Approximate values from a learned model for materials that may not exist (not calculations):

Within ML-r2SCAN, Co60Fe12Ni6B22 glass (remark: a learned potential made the glass) is found to have an energy of formation ΔE_f of 0.01 eV atom⁻¹. (Nb2O5)0.673(Ga2O3)0.196(ZnO)0.131 glass was studied in ML-r²SCAN+rVV10 (remark: a learned potential made the glass), where its energy of formation ΔE_f equals -2.65 eV atom⁻¹.